Machine-learning estimates, not calculations

monoclinic HfO2 [P21/c], Mg on Hf's site next to Se on O's site
functional: surrogate HSE06
remark: shallow levels aren't counted
+4/+2 ionization level above the VBM: 1.25 eV

4H-SiC [P63mc], complex of oxygen on the carbon site and platinum substituting for carbon
functional: estimated HSE06
remark: shallow levels aren't counted
transition level above valence band (0/-1): 2.65 eV

cubic BN, single Fe atom replacing B next to a single N vacancy
functional: ML-predicted HSE06
remark: shallow levels aren't counted
(0/-1) level measured from the valence band maximum: 4.11 eV

bixbyite In2O3 [Ia-3], S on O's site next to Si on O's site
functional: ML-predicted HSE06
remark: shallow levels aren't counted
+6/+4 level, VBM-referenced: 1.05 eV

silicon, interstitial K atom and the Si monovacancy side by side
functional: ML-predicted HSE06
remark: shallow levels aren't counted
ε(-1/-2) − E_V: 1.07 eV

HfZrO4 [Pc], B atom occupying a Hf site paired with Si at a Hf site, an ordered alloy
functional: estimated HSE06
remark: shallow levels aren't counted
-1/-3 charge-state transition energy above the VBM: 5.07 eV

beta-Si3N4, complex of a Na_Si substitution and niobium replacing a silicon atom
functional: ML-predicted HSE06
remark: shallow levels aren't counted
transition level above valence band (-3/-4): 5.7 eV

2H-AlN, nearest-neighbour pair of a single N interstitial and Ag at a site normally held by Al
functional: ML-estimated HSE06
remark: shallow levels aren't counted
ε(+2/+1) referenced to the valence band edge: 0.63 eV

Ge-I, nearest-neighbor pair of a lithium atom at an interstitial site and tellurium at a germanium site
functional: surrogate HSE06
remark: shallow levels aren't counted
ε(+3/+1) referenced to the valence band edge: 0.44 eV

tetragonal SrTiO3 [I4/mcm], 1NN complex of one P atom in place of a host Sr atom with one B atom in place of a host Sr atom
functional: ML-predicted HSE06
remark: shallow levels aren't counted
location of ε(+4/+2) above the valence band edge: 1.86 eV

cubic diamond (C), substitutional Lu on the C site adjacent to N on the C sublattice
functional: estimated HSE06
remark: shallow levels aren't counted
ε(+1/0) referenced to the valence band edge: 1.47 eV

rutile TiO2 [P42/mnm], Br atom occupying an O site paired with a Mg atom occupying a Ti site
functional: ML-HSE06
remark: shallow levels aren't counted
+3/+1 thermodynamic level (from VBM): 0.47 eV

cubic Sc2O3 [Ia-3], La on Sc's site next to interstitial Cu
functional: ML-predicted HSE06
remark: shallow levels aren't counted
+2/+1 level, VBM-referenced: 2.29 eV

rock-salt MgO, Sn_Mg-V_Mg complex
functional: ML-estimated HSE06
remark: shallow levels aren't counted
location of ε(+1/0) above the valence band edge: 0.45 eV

low quartz (SiO2), Sn on Si's site next to interstitial Be
functional: ML-predicted HSE06
remark: shallow levels aren't counted
location of ε(+1/0) above the valence band edge: 4.67 eV

monoclinic ZrO2 [P21/c], Ta_Zr-W_Zr pair
functional: ML-estimated HSE06
remark: shallow levels aren't counted
0/-1 level relative to the VBM: 4.77 eV